{"compound": "(0 0 1) Sc4LaAs5 surface", "space_group": "I4/m", "method": "ML-r²SCAN", "γ_surf [J/m^2]": 0.66}
{"compound": "AgCaAs", "space_group": "P4/nmm", "system": "point defect Ca_i", "method": "ML-HSE", "remark": "further charges may be stable", "donor level (+/0) above Ev [eV]": 0.33}
{"compound": "(11-20) AlFeRe4B2 surface", "space_group": "P-6m2", "method": "an ML model of the study of adsorption in HSE06 (starting from r2SCAN's structures)", "O adsorption energy (HSE06) [eV]": -1.26}
{"compound": "amorphous Nb–Ti–Al–O (18.5 at.% Nb, 6.6 at.% Ti, 6.3 at.% Al and 68.7 at.% O)", "method": "ML-r2SCAN with HSE06's shift", "remark": "a learned potential made the glass; this method failed a lab check", "predicted band gap energy by the Tauc method [eV]": 4.19}
{"compound": "MgGeO3 on an InGaAs2 substrate", "method": "ML-r2SCAN with hybrid band edges", "remark": "a learned potential made the glass; this method failed a lab check", "electron injection barrier [eV]": 1.92}
{"compound": "SrMoO4(001) (I4_1/a) with a Nb2Se9(001) (P-1) overlayer", "method": "ML-r2SCAN+rVV10", "remark": "this method failed a lab check", "work of separation W_sep [J/m^2]": 0.30}
{"compound": "(2 1 0) RhPd2 surface", "space_group": "Pnma", "method": "ML-r²SCAN", "γ_surf [J/m^2]": 1.76}
{"compound": "GaAs(001) covered by IrGa", "method": "ML-r²SCAN", "interface energy per unit area [J/m^2]": 0.83}
{"compound": "P63mc InN(10-10) on P4/nmm LaOF(100), fit 2", "method": "ML-r2SCAN+rVV10 with HSE06 band edges", "valence band lineup (film measured from the substrate) [eV]": 1.70}
{"compound": "MoTa2Ca9As6N", "space_group": "Pmmm", "method": "ML-r²SCAN", "intraband plasma frequency [eV]": 1.74}
{"compound": "Ni5BaB2", "space_group": "Immm", "method": "ML-r²SCAN", "intraband plasma frequency [eV]": 3.43}
{"compound": "Au(111) deposited on MgWO4(−111) (wolframite type)", "method": "ML-r2SCAN+rVV10", "remark": "this method failed a lab check", "work of separation W_sep [J/m^2]": 0.49}
{"compound": "amorphous Si77Sc13Ti10 oxide", "method": "ML-r²SCAN", "remark": "a learned potential made the glass", "ΔEf [eV atom⁻¹]": -3.02}
{"compound": "ML α-In2Se3 (tetrahedral In down) in contact with Ti2CCl2", "method": "ML-r2SCAN+rVV10 with HSE06 band edges", "remark": "this method failed a lab check", "n-SBH [eV]": 0.72}
{"compound": "Au2O7Se2", "space_group": "Pba2", "system": "point defect F_O", "method": "ML-HSE", "remark": "further charges may be stable", "donor level (+/0) above Ev [eV]": 1.67}
{"compound": "amorphous GaSiTeSe (atomic ratio Ga:Si:Te:Se = 19:11:57:13)", "method": "ML-r2SCAN+D3", "remark": "a learned potential made the glass", "predicted E_gap (excl. tail states) [eV]": 1.18}
{"compound": "amorphous SeS (atomic ratio Se:S = 79:21)", "method": "ML-r2SCAN+rVV10", "remark": "a learned potential made the glass", "energy of formation [eV atom⁻¹]": 0.10}
{"compound": "R-3m KNdTe2(0001) on F-43m InP(110)", "method": "ML-r2SCAN+rVV10", "remark": "this method failed a lab check", "work of separation W_sep [J/m^2]": 0.25}
{"compound": "plutonium monosulfide", "space_group": "R-3m", "method": "ML-r²SCAN", "enthalpy of formation [eV atom⁻¹]": -2.10}
{"compound": "(0001) BiZnAu2 surface", "space_group": "P312", "method": "ML-r²SCAN", "γ_surf [J/m^2]": 0.48}
{"compound": "ZrRh3Cu2", "space_group": "P-3m1", "method": "ML-r²SCAN", "modulus of rigidity (G) [GPa]": 66}
{"compound": "amorphous Zr–Mg–La–O (25.8 at.% Zr, 7.3 at.% Mg, 3.3 at.% La and 63.7 at.% O)", "method": "ML-r2SCAN+rVV10", "remark": "a learned potential made the glass", "mass density [g/cm³]": 5.25}
{"compound": "U2FeSe5", "space_group": "C2/c", "system": "point defect Sb_Se", "method": "ML-r2SCAN with HSE06 band edges", "remark": "further charges may be stable", "acceptor level (0/-) above Ev [eV]": 0.39}
{"compound": "(0 0 1) NiRh2Sb surface", "space_group": "I4/mmm", "method": "ML-RPBE", "ΔE_O (RPBE) [eV]": 0.86}